Estimates, from a fitted model

# ML-estimated bandgap [eV]; ML-estimated Debye characteristic temperature [K]
Mn4O3 is 2.4 452
Na2Cd0.6Hg0.4Ge2S6 is 2.7 215
CeSr3As3 is 0.8 239
Rb2Cd2Ag6Se5S is 1.2 160
LuSiTaO6 is 4.8 452
LaZnP0.98As0.02O is 1.6 364
ZnSeNCl (Pbam, no. 55) is 2.7 187
In4(Nb2S6)3 is 0.72 256